triclinic Ga3 O14 Sb2 Sr3 Tm1 (P-1), T = 300 K / ML-r2SCAN meta-GGA / isotopically pure lattice thermal conductivity: 2.45 W m-1 K-1
CuC6V6H4O2 bilayer / ML-r2SCAN+rVV10 (remark: this method failed a lab check) / separation work: 0.422 J/m2
rhombohedral Ca2 I1 O6 Rb1 (R-3) / ML-HSE06 hybrid DFT / predicted band gap Eg: 4.70 eV
hexagonal B2 C4 K1 Li1 Sr1 (P63/mmc) / ML-r2SCAN meta-GGA / electronic contribution to the dielectric constant from r2SCAN: 7.07
orthorhombic B2 Ga1 O6 Zr1 (Pnn2) / ML-r2SCAN+U / ΔHf: -2.74 eV per atom
tetragonal Co23 O26 (P4/mmm) / ML-r2SCAN meta-GGA / predicted band gap Eg: 0.00 eV
monoclinic Ce1 La2 Na3 S6 (C2/m) / ML-r2SCAN+rVV10 / hole eff. mass: 48 m₀
hexagonal Se8 Ta5 (P63/mmc), (10-12) surface plane / ML-r2SCAN meta-GGA / work function φ: 4.54 eV
Zn(0001) on In2O3(11−20) (corundum structure) / ML-r2SCAN+rVV10 (remark: this method failed a lab check) / work of interfacial separation per unit area: 0.95 J/m2
rhombohedral Cu1 O2 Y1 (R-3m), Cu-on-Y antisite defect, optimal growth conditions for forming the defect / ML-r2SCAN with HSE06 band edges (remark: further charges may be stable) / formation energy ΔEf with the Fermi level at the center of the bandgap: 0.59 eV
CoMnF6 (R-3), at 300 K / ML-r2SCAN+U / isotopically pure lattice thermal conductivity: 9.1 W m-1 K-1
Hf(10-11) [P63/mmc]/Cs2GeF6(110) [Fm-3m] contact / ML-r2SCAN+rVV10 with HSE06 band edges (remark: this method failed a lab check) / Schottky barrier Φn: 1.03 eV
a-Nb0.42Ti0.33Ta0.25O2.335 / ML-r2SCAN with HSE06's shift (remark: a learned potential made the glass; this method failed a lab check) / predicted Eg (Tauc): 4.16 eV
1L SnSe2 on a PdBi2 electrode / ML-r2SCAN+rVV10 with HSE06 band edges (remark: this method failed a lab check) / Schottky barrier Φn: 0.08 eV
orthorhombic Al1 Cd1 Pt1 Te1 (Pmn21) / ML-r2SCAN meta-GGA / modulus of rigidity (G): 22.9 GPa
CoAl(110)/TiO2-terminated cubic perovskite-structured SrTiO3(001) interface / ML-r2SCAN+rVV10 with HSE06 band edges / Schottky barrier Φn: 0.25 eV